Q: What does ML-r2SCAN meta-GGA give for Tl3Sb2AsO9 (No. 115)?
A: The electron effective mass is 0.40 m_e.

Task: estimate the ML-r²SCAN, quasi-harmonic to first order result for PtAu3 (No. 8).
Answer: r2SCAN-calculated average linear thermal expansivity at T = 300 K 14.4 ppm/°C

Q: What does ML-r2SCAN meta-GGA give for ordered SnTe0.25S0.75 (No. 6)?
A: The high-frequency dielectric constant ε∞ (r2SCAN) is 14.9.

Q: What does ML-r2SCAN meta-GGA give for Zr3Zn4In2 (No. 221)?
A: The shear modulus G is 61 GPa.

Q: What does ML-r2SCAN meta-GGA give for the RuIr2Zn7 (211) surface (No. 139)?
A: The vacuum work function is 4.34 eV.

Q: What does ML-HSE06 + SOC give for the junction between InAlAs (In content 25%) and Al0.125Ga0.875As0.875Sb0.125, strained to InP (001) (remark: this method failed a lab check)?
A: The valence band offset Ev(In0.25Al0.75As) − Ev(Al0.125Ga0.875As0.875Sb0.125) is -0.53 eV.

Q: What does ML-r2SCAN meta-GGA give for the (113) surface of MgPd2Zn (P4/mmm)?
A: The vacuum work function is 4.15 eV.

Task: estimate the ML-r²SCAN+rVV10 with HSE06 band edges result for tetragonal Zr2Si (211) on an InSe (0001) (P63/mmc) substrate (remark: this method failed a lab check).
Answer: Ec − EF at the interface 0.56 eV